Estimates, from a fitted model

Columns: ML-estimated average atomic volume [Å³]; ML-estimated formation enthalpy [eV per atom]
Na₂ErVO₅ 13.74 -2.81
K₀.₂Na₀.₈SiH₃ 14.37 -0.08
Na₄HgAs₂ 27.8 -0.46
NaMg 30.0 0.02
Al41Mo8 15.44 -0.24
Cs₃Ba₂NbN₄ (C2/c, No. 15) 26.2 -0.75
Ge₆H₅AsN₂S₂ 17.18 -0.15
LiMo₂Br₅ 26.2 -1.01
Cd₃HgSe₄ 28.3 -0.60
SrO₃Rb₅Cl (P4/nmm, No. 129) 27.2 -1.77
HCaBrO 17.58 -2.22
CoFeMg₂O₅ (Ima2, No. 46) 10.45 -2.22
Tb2SnGe2 22.8 -0.80
CsScSe₂ 29.1 -1.84
Ba3SrRu2O7.2S1.8 16.59 -2.26
Rb3FeCl5 30.1 -1.91
La13Al22Au50 19.24 -0.66
Na₄Tl₁₀C₈O₁₃ 18.09 -0.93
Cs₃Sc₂Br₉ 34.7 -2.11
K3Ga6BrO10 16.22 -2.19
Cs₃Be₂Br₉ 35.0 -1.59
AgC₅O₅S₄H₄Cl 14.07 -0.46
Tl₂ZnF₅·H₂O (Cmcm, No. 63) 13.93 -1.87
Na₂MnC₂O₆F 11.30 -2.01